Estimated by a model fitted to DFT

With ML-DFT (r2SCAN), we obtain for Cu migration by the interstitial mechanism in TiO2 (I41/amd) (anatase, charge +3) a migration barrier of 0.97 eV.
Calculations on carbon incorporated on the boron sublattice adjacent to molybdenum incorporated on the boron sublattice (C_B–Mo_B) in hexagonal BN with estimated hybrid DFT (HSE06) yield an association energy (C_B^• + Mo_B^•• → (C_B–Mo_B)^•••, energy released on pairing) of -1.48 eV.
Calculations on zinc incorporated on the gallium sublattice adjacent to a carbon interstitial (Zn_Ga–C_i) in cubic GaAs with ML-estimated hybrid DFT (HSE06) yield an association energy (neutral defects, energy released on pairing) of 0.92 eV.
Calculations on hafnium incorporated on the gallium sublattice adjacent to a carbon interstitial (Hf_Ga–C_i) in monoclinic Ga2O3 with ML-estimated hybrid DFT (HSE06) (remark: shallow levels aren't counted) yield a (2+/+) charge transition level below the CBM of 1.44 eV.
Calculations on iron incorporated on the aluminum sublattice adjacent to zirconium incorporated on the aluminum sublattice (Fe_Al–Zr_Al) in wurtzite AlN (P6_3mc) with ML-hybrid DFT (HSE06) yield an association energy (Fe_Al′ + Zr_Al^× → (Fe_Al–Zr_Al)′, energy released on pairing) of 0.64 eV.
With surrogate hybrid DFT (HSE06), we obtain for aluminum incorporated on the silicon sublattice adjacent to zinc incorporated on the zirconium sublattice (Al_Si–Zn_Zr) in zircon-type ZrSiO4 an association energy (Al_Si^× + Zn_Zr^• → (Al_Si–Zn_Zr)^•, energy released on pairing) of 0.77 eV.
With estimated hybrid DFT (HSE06), we obtain for P migration by the interstitial mechanism in BeO (P63mc) (wurtzite, charge +1) a migration barrier of 1.8 eV.
With ML-hybrid DFT (HSE06), we obtain for C on Al's site next to Li on Al's site in alpha-Al2O3 (R-3c) an association energy (p-type limit, EF = Ev, energy released on pairing) of 0.42 eV.
Calculations on a substitutional sulfur atom adjacent to a vanadium interstitial in C (Fd-3m) with ML-hybrid DFT (HSE06) yield an association energy (S_C^• + vanadium_i^× → (S_C–vanadium_i)^•, energy released on pairing) of 2.82 eV.
Calculations on lanthanum incorporated on the gallium sublattice adjacent to strontium incorporated on the gallium sublattice (La_Ga–Sr_Ga) in CuAu-I ordered InGaAs2 (P-4m2) (an ordered alloy) with surrogate hybrid DFT (HSE06) yield an association energy (La_Ga^× + Sr_Ga^× + h⁺ → (La_Ga–Sr_Ga)^•, energy released on pairing) of 0.03 eV.
Calculations on hafnium incorporated on the gallium sublattice adjacent to the nitrogen vacancy (Hf_Ga–V_N) in alpha-GaN with ML-hybrid DFT (HSE06) (remark: shallow levels aren't counted) yield a (+/0) charge transition level above the VBM of 2.41 eV.
Calculations on carbon incorporated on the aluminum sublattice adjacent to silicon incorporated on the lanthanum sublattice (C_Al–Si_La) in rhombohedral LaAlO3 with ML-predicted hybrid DFT (HSE06) yield an association energy (EF = Ev + Eg/2, energy released on pairing) of 0.92 eV.
Calculations on phosphorus incorporated on the selenium sublattice adjacent to a nitrogen interstitial (P_Se–N_i) in 2H-WSe2 (P6_3/mmc) with ML-estimated hybrid DFT (HSE06) (remark: shallow levels aren't counted) yield a (+/0) charge transition level above the VBM of 0.62 eV.
With ML-hybrid DFT (HSE06), we obtain for interstitial H next to interstitial N in Cu2O (Pn-3m) an association energy (neutral defects, energy released on pairing) of 1.7 eV.
With ML-estimated hybrid DFT (HSE06), we obtain for fluorine incorporated on the sulfur sublattice adjacent to phosphorus incorporated on the molybdenum sublattice (F_S–P_Mo) in 2H-MoS2 (P6_3/mmc) an association energy (neutral defects, energy released on pairing) of 1.37 eV.
Calculations on a fluorine interstitial adjacent to a lithium interstitial (F_i–Li_i) in diamond cubic Si (Fd-3m) with surrogate hybrid DFT (HSE06) yield an association energy (F_i′ + Li_i^• → (F_i–Li_i)^×, energy released on pairing) of 0.89 eV.